These calculated values have been blurred a little, so none is exact

crystal, case, method, neutral binding energy [eV]
α-quartz SiO2, Ge_Si-Li_i pair, approximate HSE06, 1.76